Q: What does ML-r2SCAN with HSE06 band edges give for the InBi/ZnO(10-10) contact (remark: this method failed a lab check)?
A: The electron barrier is 0.02 eV.

Q: What does ML-r2SCAN with HSE06 band edges give for the Ti2Ga3/ZnS(110) contact (remark: this method failed a lab check)?
A: The electron barrier is 1.25 eV.

Q: What does ML-r2SCAN with HSE06 band edges give for the IrO2/diamond(100) contact (remark: this method failed a lab check)?
A: The electron barrier is 4.03 eV.

Task: estimate the ML-r2SCAN with HSE06 band edges result for the ZrZn2/β-Ga2O3(100) contact (remark: this method failed a lab check).
Answer: electron barrier 0.12 eV

Task: estimate the ML-r2SCAN with HSE06 band edges result for AuPb2 on Ge(001) (remark: this method failed a lab check).
Answer: electron barrier 0.67 eV

Q: What does ML-r2SCAN with HSE06 band edges give for the Er5Si3/β-Ga2O3(001) contact (remark: this method failed a lab check; 4f levels left out)?
A: The electron barrier is -0.12 eV.

Task: estimate the ML-r2SCAN with HSE06 band edges result for Be5Au on Si(110) (remark: this method failed a lab check).
Answer: electron barrier 0.58 eV

Task: estimate the ML-r2SCAN with HSE06 band edges result for the CoSn2/c-BN(001) contact (remark: this method failed a lab check).
Answer: electron barrier 3.28 eV